Estimated by a model fitted to DFT

## NiSi, Mn_Si-V_Si pair, orthorhombic
surrogate r2SCAN results
activation energy for migration: 1.74 eV

## wurtzite GaN [P63mc], Ge occupying one Ga site immediately neighbouring one Sr atom in place of a host Ga atom
ML-estimated HSE06 results
energy lowering upon pairing, Ge_Ga(+1) + Sr_Ga(0) → Ge_Ga–Sr_Ga(+1): 0.28 eV